a film of crystalline Al3ZrN4 on a-ZrO2, interfacial oxygen 2 nm⁻² was studied in ML-r2SCAN (remark: a learned potential made the glass), where its unrelaxed work of separation equals 4.39 J m⁻².
largely disordered Hf3Ru on amorphous Al2O3 with 4.5 O/nm² between them was studied in ML-r2SCAN (remark: a learned potential made the glass), where its unrelaxed work of separation equals 3.39 J m⁻².
a film of TiV on a-SiO2 was studied in ML-r2SCAN (remark: a learned potential made the glass), where its unrelaxed work of separation equals 3.12 J m⁻².
a film of largely disordered Tc3Sr on a-ZrO2 was studied in ML-r2SCAN (remark: a learned potential made the glass), where its unrelaxed work of separation equals 3.67 J m⁻².
Within ML-r2SCAN, a film of crystalline IrRu on a-Al2O3 (remark: a learned potential made the glass) is found to have an unrelaxed work of separation of 1.34 J m⁻².
a film of Ba3Hf on a-Al2O3, interfacial oxygen 4.5 nm⁻² was studied in ML-r2SCAN (remark: a learned potential made the glass), where its unrelaxed work of separation equals 2.47 J m⁻².
Within ML-r2SCAN, a film of Cd3Pd on a-HfO2 (remark: a learned potential made the glass) is found to have an unrelaxed work of separation of 0.66 J m⁻².
a film of BiFe on a-Al2O3, interfacial oxygen 2 nm⁻² was studied in ML-r2SCAN (remark: a learned potential made the glass), where its unrelaxed work of separation equals 0.86 J m⁻².
Within ML-r2SCAN, crystalline TaCaN2 on amorphous Al2O3 with 2 O/nm² between them (remark: a learned potential made the glass) is found to have an unrelaxed work of separation of 3.02 J m⁻².
Within ML-r2SCAN, Mo3Zr on amorphous Al2O3 (remark: a learned potential made the glass) is found to have an unrelaxed work of separation of 2.72 J m⁻².
Within ML-r2SCAN, a film of Sb3Mg on a-ZrO2 (remark: a learned potential made the glass) is found to have an unrelaxed work of separation of 1.41 J m⁻².
Within ML-r2SCAN, a film of Bi3Ru on a-Al2O3 (remark: a learned potential made the glass) is found to have an unrelaxed work of separation of 0.15 J m⁻².
Within ML-r2SCAN, FeRu on amorphous HfSiO4 (remark: a learned potential made the glass) is found to have an unrelaxed work of separation of 1.15 J m⁻².
a film of crystalline HfMoN2 on a-Al2O3, interfacial oxygen 4.5 nm⁻² was studied in ML-r2SCAN (remark: a learned potential made the glass), where its unrelaxed work of separation equals 4.24 J m⁻².
a film of Pd3Ta on a-HfO2 was studied in ML-r2SCAN (remark: a learned potential made the glass), where its unrelaxed work of separation equals 1.64 J m⁻².
a film of Ta3Tl on a-ZrO2 was studied in ML-r2SCAN (remark: a learned potential made the glass), where its unrelaxed work of separation equals 1.52 J m⁻².
a film of Bi3Ba on a-SiO2 was studied in ML-r2SCAN (remark: a learned potential made the glass), where its unrelaxed work of separation equals 0.92 J m⁻².
a film of Co3Al on a-ZrO2, interfacial oxygen 4.5 nm⁻² was studied in ML-r2SCAN (remark: a learned potential made the glass), where its unrelaxed work of separation equals 3.24 J m⁻².
a film of Bi3Ni on a-Al2O3, interfacial oxygen 4.5 nm⁻² was studied in ML-r2SCAN (remark: a learned potential made the glass), where its unrelaxed work of separation equals 1.67 J m⁻².
a film of WZn on a-Al2O3 was studied in ML-r2SCAN (remark: a learned potential made the glass), where its unrelaxed work of separation equals 1.03 J m⁻².
Within ML-r2SCAN, a film of crystalline Zr3NbN4 on a-HfSiO4 (remark: a learned potential made the glass) is found to have an unrelaxed work of separation of 1.37 J m⁻².
Within ML-r2SCAN, a film of crystalline In3MoC4 on a-HfSiO4 (remark: a learned potential made the glass) is found to have an unrelaxed work of separation of 0.86 J m⁻².
Within ML-r2SCAN, Nb3Y on amorphous Al2O3 (remark: a learned potential made the glass) is found to have an unrelaxed work of separation of 3.22 J m⁻².
Within ML-r2SCAN, a film of Hf3Lu on a-Al2O3, interfacial oxygen 2 nm⁻² (remark: a learned potential made the glass) is found to have an unrelaxed work of separation of 3.65 J m⁻².
a film of ZrSi on a-HfO2 was studied in ML-r2SCAN (remark: a learned potential made the glass), where its unrelaxed work of separation equals 2.36 J m⁻².
a film of Y3Ni on a-HfO2, interfacial oxygen 2 nm⁻² was studied in ML-r2SCAN (remark: a learned potential made the glass), where its unrelaxed work of separation equals 3.89 J m⁻².
Within ML-r2SCAN, a film of Pt3Ni on a-HfO2 (remark: a learned potential made the glass) is found to have an unrelaxed work of separation of 1.74 J m⁻².
Within ML-r2SCAN, a film of crystalline NbPdN2 on a-HfO2, interfacial oxygen 2 nm⁻² (remark: a learned potential made the glass) is found to have an unrelaxed work of separation of 3.24 J m⁻².
Within ML-r2SCAN, a film of Bi3Zn on a-ZrO2 (remark: a learned potential made the glass) is found to have an unrelaxed work of separation of 0.32 J m⁻².
Within ML-r2SCAN, a film of In3Hf on a-Al2O3 (remark: a learned potential made the glass) is found to have an unrelaxed work of separation of 0.63 J m⁻².
Within ML-r2SCAN, crystalline Mo3WC4 on amorphous HfSiO4 (remark: a learned potential made the glass) is found to have an unrelaxed work of separation of 0.74 J m⁻².
a film of TcV on a-Al2O3 was studied in ML-r2SCAN (remark: a learned potential made the glass), where its unrelaxed work of separation equals 2.50 J m⁻².